Machine-learning estimates, not calculations

| Compound | Theory | Remark | W_sep [J/m2] |
|---|---|---|---|
| Ni3C(01-12)/Na2PtO2(001) stack | estimated r2SCAN+rVV10 | this method failed a lab check: work of separation | 1.82 |
| FeB(210)/Sr2Nb5O9(001) stack | estimated r2SCAN+rVV10 | - | 1.69 |
| R-3m PdCoO2(01-12) on Fm-3m Fe3Al(111) | estimated r2SCAN+rVV10 | - | 3.17 |
| ThN(111)/IrGe4(0001) stack | estimated r2SCAN+rVV10 | - | 3.5 |
| BaTiF6(01-12)/SrTe(100) stack | estimated r2SCAN+rVV10 | - | 0.49 |
| Pt3Ge(211)/Ti3Al(10-10) stack | estimated r2SCAN+rVV10 | - | 5.16 |
| Ni3Sn4(100)/PrB6(111) stack | estimated r2SCAN+rVV10 | - | 2.13 |
| VB(010)/TiGe2(001) stack | estimated r2SCAN+rVV10 | - | 4.16 |